# Output of a DFT surrogate for materials that may not exist

La3Ag7Ga4 in C2/m; ML-r2SCAN; bare Drude plasma energy: 3.17 eV
TiPt4Ir in F-43m; ML-r2SCAN; bare Drude plasma energy: 4.23 eV
La8MgAg2 in C2/m; ML-r2SCAN; bare Drude plasma energy: 2.45 eV
Sc2Fe2Ni2IrPt in R3m; ML-r2SCAN; bare Drude plasma energy: 3.73 eV
Sr2Cu3ZnMg4 in P-4m2; ML-r2SCAN; bare Drude plasma energy: 5.19 eV
SrCa7Si32Pd8 in P-43m; ML-r2SCAN; bare Drude plasma energy: 2.61 eV
Ta4Nb2Ru3 in P21; ML-r2SCAN; bare Drude plasma energy: 3.55 eV
Ba2MgSc3As4 in P-4m2; ML-r2SCAN; bare Drude plasma energy: 2.14 eV
HfMg3Ga2Fe in P3m1; ML-r2SCAN; bare Drude plasma energy: 3.08 eV
Mg4CuAu2 in R-3m; ML-r2SCAN; bare Drude plasma energy: 5.95 eV
Y2Hf2Pd9 in Cmmm; ML-r2SCAN; bare Drude plasma energy: 3.66 eV
Nb2Co3Ga2 in R3m; ML-r2SCAN; bare Drude plasma energy: 1.85 eV